Compound, Method, Remark, Dens. [g/cm3]
amorphous Zn0.58Ag0.21Se0.21, ML-r2SCAN+rVV10, a learned potential made the glass, 6.78
amorphous W0.41Te0.34S0.13As0.12, ML-r2SCAN+rVV10, a learned potential made the glass, 9.22
amorphous Te0.43Pb0.28Al0.18Bi0.11O1.57, ML-r2SCAN+rVV10, a learned potential made the glass, 6.38
amorphous silicon aluminum boron calcium oxynitride (Si0.5Al0.21B0.18Ca0.11O0.678N0.678), ML-r2SCAN+rVV10, a learned potential made the glass, 2.73